Estimates, from a fitted model

ML-estimated enthalpy of formation [eV/at.]
Dy₆N₈O₄₉, -0.98
divanadium phosphide (V₂P), -0.80
La3Y5O12, -3.86
Mn2Tm, -0.14
AlZn3, -0.06
Zn₄N, 0.09
Fd-3m LaFe2, 0.00
FeTl₂PtS₄, -0.43
C₁₂OCl₁₀, -0.15
Ca₆BAg₃Mo₃O₁₈, -2.41
Sm₂BeO₄, -3.59
Ti₀.₉₈Ir₀.₀₂H₁.₅, -0.46
Cmce W₃F₇, -2.05
CsN6, 0.23
Ce₄Te₃, -1.48
Al₃Rh, -0.67
Sb2Ir3Se9, -0.39
I4₁/amd Fe₁₁S, -0.08
Se2Dy, -1.73
K₄Co₃AuF₁₃, -2.44
PrCuSe, -1.24
BiCl₄, -0.85
Zn₃Fe, -0.04
Sn2Ir3, -0.22
BaKO, -1.77
CsLaF₄, -3.98
I4/m Tb₂MnO₅, -3.23
silicon(II) sulfide (SiS), -0.59
In₂FeF₄, -2.11
R-3c SeS3, 0.00
Amm2 KP₀.₅Ta₀.₅O₃, -2.76
EuHO, -2.14